Approximate values from a learned model (not calculations):

Within ML-r2SCAN, NaAsTeO5 (P-1) is found to have an εs of 12.2.